Estimates for ideal, clean interfaces

We ran ML-estimated r2SCAN+rVV10 on MgAu(100)/rhombohedral Ga2O3(01-12) (remark: this method failed a lab check: work of separation) and found that its work of separation is 2.06 J/m².

We ran ML-estimated r2SCAN+rVV10 on Sb2Te(0001)/KF(100) (remark: this method failed a lab check: work of separation) and found that its work of separation is 0.18 J/m².

When Cd(0001) on Al-ended Ti3AlC2(0001) (312 MAX structure) is calculated with ML-estimated r2SCAN+rVV10 (remark: this method has passed no lab check, and failed one on pairs that react), the work of separation is 1.5 J/m².

We ran ML-estimated r2SCAN+rVV10 on TiAl3(001)/CaZrO3(100) (remark: this method failed a lab check: work of separation) and found that its work of separation is 1.75 J/m².

When Ti2O(0001)/AgCu2PS4(110) is calculated with ML-estimated r2SCAN+rVV10 (remark: this method failed a lab check: work of separation), the work of separation is 3.22 J/m².

We ran ML-estimated r2SCAN+rVV10 on BaSnO3(100)/YPO4(110) and found that its work of separation is 1.19 J/m².

We ran ML-estimated r2SCAN+rVV10 on Nb5Te4(100)/HfSi(001) and found that its work of separation is 1.3 J/m².

We ran ML-estimated r2SCAN+rVV10 on Tm(10-10)/LiZn(110) and found that its work of separation is 1.94 J/m².